Surrogate-model predictions

antifluorite Na2O(110) grown on cubic La2O3(110) by estimated r2SCAN+rVV10 -> work of separation 1.7 J/m²
fcc Pt(111) grown on trigonal CaMg2As2(0001) by estimated r2SCAN+rVV10 (remark: this method failed a lab check: work of separation) -> work of separation 2.2 J/m²
α-Pt2Si(112) grown on hexagonal Ta2AlC(0001) by estimated r2SCAN+rVV10 -> work of separation 4.7 J/m²
α-Ga(111) grown on tetragonal MnO2(100) by estimated r2SCAN+rVV10 (remark: this method failed a lab check: work of separation) -> work of separation 1.8 J/m²
P42/mnm MoO2(101) on Cmc21 Si2N2O(100) by estimated r2SCAN+rVV10 (remark: this method failed a lab check: work of separation) -> work of separation 3.5 J/m²
tetragonal WB(001) grown on fluorite-type PtIn2(110) by estimated r2SCAN+rVV10 -> work of separation 2.5 J/m²
Fm-3m LaSe(100) on Fm-3m Co2FeSi(110) by estimated r2SCAN+rVV10 -> work of separation 1.9 J/m²
hexagonal Zn(0001) grown on rhombohedral MoB2(10-14) by estimated r2SCAN+rVV10 -> work of separation 2 J/m²
cubic LaRh2(111) grown on CsCl-type YbIn(111) by estimated r2SCAN+rVV10 -> work of separation 2.6 J/m²
Fm-3m Pt(100) on Pm-3m VTc(100) by estimated r2SCAN+rVV10 -> work of separation 5.9 J/m²
orthorhombic SrNbO3(101) grown on hexagonal Ta2AlC(0001) by estimated r2SCAN+rVV10 -> work of separation 3.3 J/m²
orthorhombic Cu2GeTe3(010) grown on orthorhombic LaOS(201) by estimated r2SCAN+rVV10 (remark: this method failed a lab check: work of separation) -> work of separation 0.5 J/m²
MAX-phase Zr2InN(0001) grown on rhombohedral SrCN2(11-20) by estimated r2SCAN+rVV10 (remark: this method failed a lab check: work of separation) -> work of separation 1.1 J/m²
rhombohedral NaBiO3(0001) grown on rhombohedral CaCO3(10-14) by estimated r2SCAN+rVV10 -> work of separation 0.6 J/m²
Pt(111) in contact with Co2Si-type Ni2Si(101) by estimated r2SCAN+rVV10 (remark: this method has passed no lab check, and failed one on pairs that react) -> work of separation 4.2 J/m²
cubic TiN(100) grown on B2 VTc(100) by estimated r2SCAN+rVV10 -> work of separation 5.4 J/m²
hexagonal Ti(10-10) grown on monoclinic TaSb2(10-1) by estimated r2SCAN+rVV10 -> work of separation 3.1 J/m²
hexagonal Ta2AlC(0001) grown on orthorhombic LaGaO3(100) by estimated r2SCAN+rVV10 (remark: this method failed a lab check: work of separation) -> work of separation 3 J/m²
Pm-3m VIr3(100) on Pnma SrRuO3(100) by estimated r2SCAN+rVV10 -> work of separation 3.3 J/m²
monoclinic CuAl(10-1) grown on rhombohedral KTbS2(10-11) by estimated r2SCAN+rVV10 (remark: this method failed a lab check: work of separation) -> work of separation 0.9 J/m²
tetragonal SnO2(110) grown on SiO2(100) [P41212] by estimated r2SCAN+rVV10 -> work of separation 2.8 J/m²
orthorhombic V2B3(111) grown on C40 TaGe2(10-11) by estimated r2SCAN+rVV10 -> work of separation 2.9 J/m²
P63/mcm Nb5N6(10-10) on Pm-3m YAg(110) by estimated r2SCAN+rVV10 -> work of separation 3.2 J/m²
cubic YZn(110) grown on tetragonal Zr3Te(110) by estimated r2SCAN+rVV10 -> work of separation 2.8 J/m²
tetragonal Ta2Ni(110) grown on hexagonal MgB2(10-11) by estimated r2SCAN+rVV10 -> work of separation 4.6 J/m²
face-centered cubic Ag(100) grown on rhombohedral LaAlO3(01-12) by estimated r2SCAN+rVV10 (remark: this method failed a lab check: work of separation) -> work of separation 0.8 J/m²
Zn(0001) in contact with andalusite-type Al2SiO5(001) by estimated r2SCAN+rVV10 (remark: this method failed a lab check: a work of adhesion's change between two substrates) -> work of separation 0.6 J/m²
Pm-3m ScPt3(100) on C2/m TiO(20-1) by estimated r2SCAN+rVV10 -> work of separation 3.7 J/m²
P63/mmc NbSe2(0001) on P-3m1 Pd3P2S8(0001) by estimated r2SCAN+rVV10 (remark: this method failed a lab check: work of separation) -> work of separation 0.1 J/m²
tetragonal TiH2(112) grown on hexagonal GaN(11-20) by estimated r2SCAN+rVV10 (remark: this method failed a lab check: work of separation) -> work of separation 2 J/m²
tetragonal TiAl3(112) grown on cubic TaIr3(100) by estimated r2SCAN+rVV10 -> work of separation 5.2 J/m²
bcc Cr(100) grown on hexagonal AgCoO2(0001) by estimated r2SCAN+rVV10 (remark: this method failed a lab check: work of separation) -> work of separation 2.2 J/m²